Surrogate-model predictions

surrogate HSE06 predicts that P on Zr's site next to Ta on Zr's site in monoclinic ZrO2 in P21/c has a binding energy E<sub>b</sub> for (P<sub>Zr</sub>-Ta<sub>Zr</sub>)<sup>3-</sup> from P<sub>Zr</sub><sup>3-</sup> + Ta<sub>Zr</sub><sup>0</sup> (positive = bound) of 0.34 eV. ML-predicted HSE06 gives Ag on Si's site next to interstitial Mn in diamond cubic Si in Fd-3m a binding energy E<sub>b</sub> for (Ag<sub>Si</sub>-Mn<sub>i</sub>)<sup>2+</sup> from Ag<sub>Si</sub><sup>0</sup> + Mn<sub>i</sub><sup>2+</sup> (positive = bound) of 1.08 eV. estimated HSE06 predicts that a complex of a Lu-for-Ga substitution and a Zn-for-Ga substitution in wurtzite gallium nitride has a binding energy E<sub>b</sub> for neutral defects (positive = bound) of 0.11 eV. ML-estimated HSE06 gives a complex of an As-for-Si substitution and an In-for-Si substitution in beta-silicon carbide a binding energy E<sub>b</sub> for neutral defects (positive = bound) of 2.35 eV. surrogate HSE06 predicts that a complex of a substitutional Au dopant and a substitutional S dopant in diamond-cubic germanium has a binding energy E<sub>b</sub> for Fermi energy at the valence band edge (positive = bound) of 1.28 eV. ML-HSE06 gives a complex of a Zr-for-La substitution and a Cu interstitial in hexagonal lanthanum oxide in #164 a binding energy E<sub>b</sub> for (Zr<sub>La</sub>-Cu<sub>i</sub>)<sup>0</sup> from Zr<sub>La</sub><sup>+</sup> + Cu<sub>i</sub><sup>-</sup> (positive = bound) of 0.79 eV. ML-predicted HSE06 predicts that a complex of a S-for-Sb substitution and a Si-for-Sb substitution in zinc blende gallium antimonide in #216 has a binding energy E<sub>b</sub> for (S<sub>Sb</sub>-Si<sub>Sb</sub>)<sup>0</sup> from S<sub>Sb</sub><sup>+</sup> + Si<sub>Sb</sub><sup>-</sup> (positive = bound) of 0.19 eV. surrogate HSE06 predicts that a complex of a Zn-for-Al substitution and a Mn interstitial in wurtzite aluminum nitride in #186 has a binding energy E<sub>b</sub> for Fermi energy at the conduction band edge (positive = bound) of 0.34 eV. estimated HSE06 gives a complex of a Li-for-Ga substitution and a Si-for-O substitution in beta-gallium oxide a binding energy E<sub>b</sub> for (Li<sub>Ga</sub>-Si<sub>O</sub>)<sup>0</sup> from Li<sub>Ga</sub><sup>2-</sup> + Si<sub>O</sub><sup>2+</sup> (positive = bound) of 2.77 eV. ML-estimated HSE06 predicts that a complex of a Si-site vacancy and a Fe interstitial in alpha-quartz silica in #154 has a binding energy E<sub>b</sub> for (V<sub>Si</sub>-Fe<sub>i</sub>)<sup>+</sup> from V<sub>Si</sub><sup>0</sup> + Fe<sub>i</sub><sup>+</sup> (positive = bound) of 3.98 eV. ML-predicted HSE06 gives a complex of a P-for-Al substitution and a Co interstitial in α-alumina in #167 a binding energy E<sub>b</sub> for (P<sub>Al</sub>-Co<sub>i</sub>)<sup>3-</sup> from P<sub>Al</sub><sup>2-</sup> + Co<sub>i</sub><sup>-</sup> (positive = bound) of 2.96 eV. surrogate HSE06 gives a complex of a F-for-N substitution and a B-site vacancy in c-boron nitride a binding energy E<sub>b</sub> for (F<sub>N</sub>-V<sub>B</sub>)<sup>+</sup> from F<sub>N</sub><sup>2+</sup> + V<sub>B</sub><sup>-</sup> (positive = bound) of 4.14 eV. ML-HSE06 predicts that a complex of a N-for-O substitution and an Y-for-Zn substitution in monoclinic IGZO in #10 (long-range-ordered alloy) has a binding energy E<sub>b</sub> for (N<sub>O</sub>-Y<sub>Zn</sub>)<sup>+</sup> from N<sub>O</sub><sup>0</sup> + Y<sub>Zn</sub><sup>+</sup> (positive = bound) of -0.16 eV. ML-predicted HSE06 gives a complex of a F-for-O substitution and a La-for-Hf substitution in monoclinic hafnium oxide a binding energy E<sub>b</sub> for neutral defects (positive = bound) of 5.35 eV. ML-predicted HSE06 predicts that a complex of a Si-for-Ti substitution and a Si-for-Ti substitution in tetragonal strontium titanate has a binding energy E<sub>b</sub> for (Si<sub>Ti</sub>-Si<sub>Ti</sub>)<sup>0</sup> from Si<sub>Ti</sub><sup>0</sup> + Si<sub>Ti</sub><sup>0</sup> (positive = bound) of -0.01 eV. ML-HSE06 gives a complex of a C-for-Cu substitution and an O-site vacancy in cubic cuprous oxide in #224 a binding energy E<sub>b</sub> for (C<sub>Cu</sub>-V<sub>O</sub>)<sup>0</sup> from C<sub>Cu</sub><sup>0</sup> + V<sub>O</sub><sup>0</sup> (positive = bound) of 0.47 eV. ML-HSE06 gives a complex of a Fe-for-La substitution and an O-site vacancy in rhombohedral perovskite lanthanum aluminate a binding energy E<sub>b</sub> for (Fe<sub>La</sub>-V<sub>O</sub>)<sup>+</sup> from Fe<sub>La</sub><sup>-</sup> + V<sub>O</sub><sup>2+</sup> (positive = bound) of 0.92 eV. ML-estimated HSE06 predicts that a complex of a substitutional Mg dopant and a substitutional Sb dopant in diamond (carbon) has a binding energy E<sub>b</sub> for (Mg<sub>C</sub>-Sb<sub>C</sub>)<sup>0</sup> from Mg<sub>C</sub><sup>-</sup> + Sb<sub>C</sub><sup>+</sup> (positive = bound) of 3.25 eV. ML-estimated HSE06 gives Al on Mg's site next to interstitial C in MgO in Fm-3m a binding energy E<sub>b</sub> for (Al<sub>Mg</sub>-C<sub>i</sub>)<sup>5+</sup> from Al<sub>Mg</sub><sup>+</sup> + C<sub>i</sub><sup>4+</sup> (positive = bound) of -1.33 eV. ML-estimated HSE06 predicts that a complex of a Ba-for-Ga substitution and a Te-for-P substitution in 3C-gallium phosphide has a binding energy E<sub>b</sub> for Fermi energy at the conduction band edge (positive = bound) of 0.47 eV. surrogate HSE06 predicts that a complex of a Na-for-In substitution and a Se-for-P substitution in zinc blende indium phosphide in #216 has a binding energy E<sub>b</sub> for neutral defects (positive = bound) of 1.97 eV. estimated HSE06 predicts that Ga on Hf's site next to O on Hf's site in HfZrO4 in Pc (an ordered alloy) has a binding energy E<sub>b</sub> for (Ga<sub>Hf</sub>-O<sub>Hf</sub>)<sup>2+</sup> from Ga<sub>Hf</sub><sup>0</sup> + O<sub>Hf</sub><sup>2+</sup> (positive = bound) of 0.78 eV. ML-predicted HSE06 predicts that a complex of a Ge-for-Si substitution and a P-for-N substitution in β-silicon nitride has a binding energy E<sub>b</sub> for (Ge<sub>Si</sub>-P<sub>N</sub>)<sup>3+</sup> from Ge<sub>Si</sub><sup>0</sup> + P<sub>N</sub><sup>2+</sup> + h⁺ (positive = bound) of 0.87 eV. ML-predicted HSE06 predicts that a complex of a Si-for-Zn substitution and a H interstitial in zinc blende ZnSe has a binding energy E<sub>b</sub> for Fermi energy at the valence band edge (positive = bound) of -0.62 eV.